# Estimates from a network trained on simulations for real and hypothetical materials (not simulated directly)

C5H9Br3O2 (space group P-1, #2), at 300 K
functional: ML-r2SCAN
monoisotopic lattice thermal conductivity: 1.00 W/m·K

FeP2(101) [Pnnm] on top of WSe2(0001) [P6_3/mmc], coincidence cell 2
functional: ML-r2SCAN+rVV10
remark: this method failed a lab check
separation work: 0.52 J/m2

Hg(CN)2 (space group I-42d), C vacancy, in the growth that favours it most
functional: ML-r2SCAN with HSE06 band edges
remark: further charges may be stable
defect formation energy with EF halfway between the VBM and CBM: 1.97 eV

1L-GaS supported on MoSi2(110)
functional: ML-r2SCAN+rVV10
work of separation without relaxation: 0.58 J/m2

Y2CAl (10-12) surface (space group P6_3/mmc, #194)
functional: ML-r2SCAN+rVV10
E_vac − EF: 2.91 eV

a-(Hf0.65Ge0.26Si0.09)O2
functional: ML-r2SCAN+rVV10
remark: a learned potential made the glass
per-atom formation energy: -3.12 eV/atom

YbCo3 (221) surface (space group Pm-3m, #221)
functional: ML-r2SCAN
E_vac − EF: 3.31 eV

SrMgSn2O6 (space group P-1)
functional: ML-HSE06
predicted energy band gap: 4.13 eV

ZrSi2(010) [Cmcm] on top of Sm2O2S(0001) [P-3m1], coincidence cell 2
functional: ML-r2SCAN+rVV10
remark: this method failed a lab check
separation work: 1.57 J/m2

a-B29.1Zn13.7O57.3
functional: ML-r2SCAN with HSE06's shift
remark: a learned potential made the glass; this method failed a lab check
predicted Tauc band gap: 5.24 eV

BaSr23Sn4O32 (space group Cmmm, #65)
functional: ML-r2SCANh
formation energy per atom: -2.77 eV/atom

TlAuO2 (011) surface (space group Imma, #74)
functional: ML-r2SCAN
surface formation energy: 0.48 J/m2

InPt gate on a-HfO2
functional: ML-r2SCAN
remark: a learned potential made the glass; this method failed a lab check
effective gate work function φm,eff: 4.19 eV

Li2ScGa (110) surface (space group F-43m, #216)
functional: ML-PBEsol
surface formation energy: 1.11 J/m2

AgGa4(VSe4)6 (space group P-1)
functional: ML-r2SCAN
shear modulus μ: 12.5 GPa

amorphous Hf53La22Zr20Ta5 oxide
functional: ML-r2SCAN+rVV10
remark: a learned potential made the glass
elastic modulus: 124 GPa

Ca2SiO4 (space group Pnma, #62)
functional: ML-r2SCAN
average electron effective mass: 0.51 m₀

MnPt3 (space group I4/mmm, #139), Mn–Pt exchange defect, charge: 0
functional: ML-r2SCAN
energy required to interchange two atoms on nearby lattice sites: 0.56 eV

TiAl contact on SiGe(001)
functional: ML-r2SCAN
interface energy per unit area: 0.41 J/m2

a-Si30.3Ba12.4O26.4N31
functional: ML-r2SCAN+rVV10
remark: a learned potential made the glass
elastic modulus: 91 GPa

In0.4375Ga0.5625As/Al0.0625Ga0.9375As0.8125P0.1875 on InP(110)
functional: ML-HSE06+SOC
remark: this method failed a lab check
conduction band lineup (Al0.0625Ga0.9375As0.8125P0.1875 measured from In0.4375Ga0.5625As): 0.13 eV

BL ZrTeS
functional: ML-r2SCAN+rVV10
remark: this method failed a lab check
interfacial work of separation: 0.283 J/m2

Au3NbTe4 (space group P-43m, #215), substitutional nickel impurity at the niobium site (Ni_Nb), in the growth that favours it most
functional: ML-r2SCAN+rVV10 with HSE06 band edges
remark: further charges may be stable
defect formation energy with EF halfway between the VBM and CBM: 1.71 eV

Rb2Na2Ca4Bi3Sb3 (space group I4/mmm, #139)
functional: ML-r2SCAN
bulk modulus: 24.3 GPa

Na3Y9ScAg7Te20 (space group P-1, #2)
functional: ML-r2SCAN+rVV10
hole effective mass: 0.43 m₀

YBiV2O8 (space group P2_13, #198)
functional: ML-r2SCANh
ion-clamped dielectric constant: 3.91

Pd2Si(10-10) [P-62m] on top of Sr3P2O8(0001) [R-3m]
functional: ML-r2SCAN+rVV10
remark: this method failed a lab check
separation work: 0.72 J/m2

Zn12Fe3Pt10Rh2 (space group C2/m, #12)
functional: ML-r2SCAN
intraband plasma frequency: 3.82 eV

Zr20Cu8Si13Pt (11-20) surface (space group P3m1, #156)
functional: ML-r2SCAN
E_vac − EF: 4.06 eV

CaAu2O4 (space group I4_1/a, #88), substitutional iron impurity at the calcium site (Fe_Ca)
functional: an ML model of the study of a defect (r2SCAN, against HSE06's band edges)
remark: further charges may be stable
energy of formation of the defect with the Fermi energy at the gap centre, in the growth limit that favours it: 2.28 eV

amorphous Ge53W33Al14
functional: ML-r2SCAN
remark: a learned potential made the glass
per-atom formation energy: 0.24 eV/atom

Ga4Cu7Ge3PN8 (space group F-43m, #216)
functional: ML-r2SCAN
bulk modulus: 156 GPa